Estimates, from a fitted model

# ML-estimated bandgap [eV]; ML-estimated bulk modulus [GPa]
EuMn4Ni3O12 (Im-3, cubic) = 1.15, 197
Zn6Cl2O5 = 3.65, 77
Cs4Hg0.25Zn0.75Se4HO0.5 = 2.01, 16.5
GeGaBO4 = 4.02, 76
Cu2CdGe0.99Sn0.01Se4 = 1.23, 64
Sr0.3Ba0.7Al2Te4 = 2.26, 25.0
MnGe2(SeN)2 = 2.34, 60
CeS1.31Te0.69 = 1.17, 65
Dy2Ba3As4O16 = 4.76, 76
Zn3BiAs3 = 0.59, 61
BiO6Sr2V = 2.86, 57
Ti0.9Si0.1O2 = 3.29, 188
NdCoS3 = 0.70, 84
RbYSe2 (R-3m, rhombohedral) = 3.25, 39.3
Hg2SbSe2I3 = 1.93, 18.7
CsEuGeS4 (P21, monoclinic) = 1.81, 24.3
CuBr1.25Cl0.75 = 1.77, 14.3
Eu3Cu6Sn11Se6S14 = 1.08, 46.2
K3SmBr6 = 4.80, 13.3
Ir(MoO4)2 = 1.50, 45.5
SrO0.9N0.1 = 3.61, 90
Zn0.7Mg0.3Se = 3.10, 59
Ce3TiO8 = 2.94, 187
RbMg0.8Ge0.2Br3 = 4.00, 18.7
K2AgPS4 = 2.79, 23.0
RuSi0.2Ge0.8 = 0.18, 184
KTi0.95W1.05O6 = 3.16, 84
ZnGaPTe = 2.00, 68
MnFe2SnBr6 = 2.55, 19.5
SrCl1.96F0.04 = 7.55, 35.9
BiSeBr0.91Cl0.09 = 1.51, 25.6
Sn0.05Te0.35Pb0.65Se0.95 = 0.51, 37.9